crystal & space group & system & method & remark & result \\
\hline
Rh & - & single ruthenium impurity atom & ML-r²SCAN & - & ΔH$_{sol}$ (elemental solute reference) 0.1 eV \\
Na$_{2}$NbF$_{6}$ & No. 136 & - & ML-r²SCAN & - & predicted energy band gap 0.9 eV \\
La$_{9}$Sc$_{3}$Ga$_{15}$Ge$_{5}$ & No. 35 & - & ML-r²SCAN & - & bulk resistivity at room temperature 116 μΩ·cm \\
Ti$_{8}$Ge$_{3}$CN$_{16}$ & No. 82 & antisite titanium on the nitrogen sublattice & ML-r2SCAN with HSE06 band edges & further charges may be stable & transition level ε(0/-) measured from the VBM 2.2 eV \\
LaZn/GaAs(110) stack & - & - & ML-r²SCAN & - & interface energy -1.7 J/m² \\
WB$_{2}$/Si(001) stack, with Zr segregated at the interface & - & - & ML-r2SCAN with HSE06 band edges & this method failed a lab check & Schottky barrier Φ$_{n}$ 0.4 eV \\
Ti$_{3}$RhAl$_{2}$C & No. 227 & - & ML-r²SCAN & - & compression modulus 177 GPa \\
1L PtS$_{2}$ contacted by Zn(10$\bar{1}$0) & - & - & ML-r2SCAN+rVV10 with HSE06 band edges & this method failed a lab check & Schottky barrier Φ$_{n}$ 0.8 eV \\
Na$_{2}$Fe$_{2}$Zr$_{2}$C & No. 12 & neutral carbon vacancy, C-rich & ML-r²SCAN & - & formation energy E$_{f}$ 1.7 eV \\
YNbO$_{4}$(010) covered by Ni(111) & - & - & ML-r2SCAN+rVV10 & this method failed a lab check & work of interfacial separation 1.1 J/m² \\
Sr$_{4}$FeNbO$_{8}$ & No. 65 & (010) slab, from the bulk band edges & ML-r2SCAN+U & - & ionisation energy 3.6 eV \\
Nb$_{51}$H$_{49}$ glass (at.%, ρ = 2.457 g/cm³) & - & - & ML-r2SCAN+rVV10 & a learned potential made the glass & tensile modulus 192 GPa \\